KAlMo2O8 (P-3m1)
functional: ML-DFT (r2SCAN)
net magnetic moment: 0.000 μB/atom

Al4GeSi3 (Pm)
functional: ML-DFT (r2SCAN)
net magnetic moment: 0.000 μB/atom

ordered La5Ta2.25Nb0.75 (C222_1, No. 20)
functional: ML-r²SCAN+rVV10
net magnetic moment: 0.001 μB/atom

Sr2Pt2Ge (Fdd2, No. 43)
functional: ML-r²SCAN+rVV10
net magnetic moment: 0.000 μB/atom

H29C32N13O5 (P-1, No. 2)
functional: ML-r²SCAN+rVV10
net magnetic moment: 0.001 μB/atom

Y3AlMg3 (C2/m, No. 12)
functional: ML-DFT (r2SCAN)
net magnetic moment: 0.018 μB/atom

Na3Ce2YSe6 (C2/m)
functional: ML-r²SCAN+rVV10
net magnetic moment: 0.086 μB/atom

Ca3PbTa2O9 (P-3m1, No. 164)
functional: ML-DFT (r2SCAN)
net magnetic moment: 0.000 μB/atom